Ca4SnS5 (space group I4/mmm), Ag on Sn's site, in the growth that favours it most / ML-r2SCAN+rVV10 with HSE06 band edges (remark: further charges may be stable) / defect formation energy at mid-gap: -0.31 eV
mercuric sulfide (space group P3221), point defect H_i / an ML model of the study of a defect (r2SCAN+rVV10, against HSE06's band edges) (remark: further charges may be stable) / defect formation energy at mid-gap under the most favorable growth conditions: 1.02 eV
Cs2Mo4O13 (space group P-1), O on Cs's site, in the growth that favours it most / ML-r2SCAN with HSE06 band edges (remark: further charges may be stable) / defect formation energy at mid-gap: 1.98 eV
double perovskite Cs2NaErCl6, point defect Sr_Cs, in the growth that favours it most / ML-r2SCAN+rVV10 with HSE06 band edges (remark: further charges may be stable) / defect formation energy at mid-gap: -0.36 eV
stannic oxide (space group P42/mnm), point defect Hf_Sn, in the growth that favours it most / ML-r2SCAN with HSE06 band edges (remark: further charges may be stable) / defect formation energy at mid-gap: 0.02 eV
BeFe4ON4 (space group R3m), Mn on Fe's site / an ML model of the study of a defect (r2SCAN, against HSE06's band edges) (remark: further charges may be stable) / defect formation energy at mid-gap under the most favorable growth conditions: 0.59 eV
Ge1 In1 O3 (space group P-31m), point defect V_Ge, in the growth that favours it most / ML-r2SCAN with HSE06 band edges (remark: further charges may be stable) / defect formation energy at mid-gap: 7.59 eV
Ca2SnO4 (space group Imma), interstitial O / an ML model of the study of a defect (r2SCAN, against HSE06's band edges) (remark: further charges may be stable) / defect formation energy at mid-gap under the most favorable growth conditions: 1.99 eV
GaTaO4 (space group C2/m), Ta on Ga's site, in the growth that favours it most / ML-r2SCAN with HSE06 band edges (remark: further charges may be stable) / defect formation energy at mid-gap: -1.52 eV
trirubidium antimonide (space group P63/mmc), point defect Ba_Rb, in the growth that favours it most / ML-r2SCAN+rVV10 with HSE06 band edges (remark: further charges may be stable) / defect formation energy at mid-gap: -0.12 eV
Ag3Sn2Ge3P6 (space group I-43m), interstitial B / an ML model of the study of a defect (r2SCAN, against HSE06's band edges) (remark: further charges may be stable) / defect formation energy at mid-gap under the most favorable growth conditions: 3.39 eV
Ag2 Cd1 S4 Si1 (space group Pmn21), point defect V_Ag, in the growth that favours it most / ML-r2SCAN with HSE06 band edges (remark: further charges may be stable) / defect formation energy at mid-gap: -0.04 eV
Al1 P1 Sb2 Sr3 (space group Cmce), point defect In_Al / an ML model of the study of a defect (r2SCAN+rVV10, against HSE06's band edges, with one trapped carrier's self-interaction removed) (remark: further charges may be stable) / defect formation energy at mid-gap under the most favorable growth conditions: 0.17 eV
barium strontium uranium oxide (Ba2SrUO6) (space group Fm-3m), point defect H_i, in the growth that favours it most / ML-r2SCAN with HSE06 band edges (remark: further charges may be stable) / defect formation energy at mid-gap: 0.43 eV
As1 Cs1 O3 (space group P21/c), point defect S_As, in the growth that favours it most / ML-r2SCAN+rVV10 with HSE06 band edges (remark: further charges may be stable) / defect formation energy at mid-gap: 0.69 eV
FeAs2 (space group Pnnm), S on As's site, in the growth that favours it most / ML-r2SCAN with HSE06 band edges (remark: further charges may be stable) / defect formation energy at mid-gap: 0.27 eV
lanthanum indium selenide (LaInSe2) (space group Fd-3m), point defect V_Se, in the growth that favours it most / ML-r2SCAN+rVV10 with HSE06 band edges (remark: further charges may be stable) / defect formation energy at mid-gap: 2.80 eV
strontium lanthanum indium oxide (SrLa2In2O7) (space group P42/mnm), point defect La_Sr, in the growth that favours it most / ML-r2SCAN with HSE06 band edges (remark: further charges may be stable) / defect formation energy at mid-gap: -0.42 eV
ordered ZnTe0.25S0.75 (space group R3m), point defect Te_i, in the growth that favours it most / ML-r2SCAN+rVV10 with HSE06 band edges (remark: further charges may be stable) / defect formation energy at mid-gap: 2.72 eV
gold tin phosphide (Au3SnP7) (space group P21/m), point defect Si_P, in the growth that favours it most / ML-r2SCAN with HSE06 band edges (remark: further charges may be stable) / defect formation energy at mid-gap: 0.35 eV
potassium magnesium trifluoride (space group Pm-3m), point defect H_i, in the growth that favours it most / ML-r2SCAN with HSE06 band edges (remark: further charges may be stable) / defect formation energy at mid-gap: 2.26 eV
Ba2MnTiO5 (space group Ima2), Ti on Ba's site, in the growth that favours it most / ML-r2SCAN with HSE06 band edges (remark: further charges may be stable) / defect formation energy at mid-gap: 2.11 eV
In3AlO6 (space group R-3), N on O's site, in the growth that favours it most / ML-r2SCAN with HSE06 band edges (remark: further charges may be stable) / defect formation energy at mid-gap: 3.09 eV
Ga3AlP4 (space group I-42m), interstitial N / an ML model of the study of a defect (r2SCAN, against HSE06's band edges) (remark: further charges may be stable) / defect formation energy at mid-gap under the most favorable growth conditions: 3.55 eV